Estimated by a model fitted to DFT

## alpha-quartz SiO2, Ba_Si-S_O complex
surrogate HSE06 results
remark: shallow levels aren't counted
E_C − ε(-1/-2): 3.12 eV

## 3C-SiC, first-neighbour pair formed by substitutional N on the C site and the Ag_Si substitutional defect
ML-estimated HSE06 results
remark: shallow levels aren't counted
ε(-1/-2) measured down from the conduction band edge: 0.62 eV

## zinc-blende GaSb, complex of Ge on the Ga site and a Co atom at an interstitial site
surrogate HSE06 results
remark: shallow levels aren't counted
ε(+2/0) measured down from the conduction band edge: 0.11 eV

## m-HfO2, K_Hf-N_i pair
surrogate HSE06 results
remark: shallow levels aren't counted
ε(-2/-4) measured down from the conduction band edge: 2.17 eV

## CuAu-I ordered InGaAs2 (P-4m2), K occupying one Ga site as a nearest neighbour of interstitial Cu, an ordered alloy
ML-estimated HSE06 results
remark: shallow levels aren't counted
E_C − ε(0/-1): 0.47 eV

## diamond cubic Si (Fd-3m), complex of an extra, interstitial Cl atom and a F interstitial
estimated HSE06 results
remark: shallow levels aren't counted
energy of the +2/0 transition below the conduction band bottom: 0.92 eV

## zircon, ZrSiO4, Hf substituting for Si directly beside Mn on the Si sublattice
ML-predicted HSE06 results
remark: shallow levels aren't counted
transition level below conduction band (-1/-2): 2.34 eV

## rhombohedral LaAlO3, interstitial H atom paired with As substituting for O at nearest-neighbour distance
ML-predicted HSE06 results
remark: shallow levels aren't counted
depth of the +2/0 level below the CBM: 3.21 eV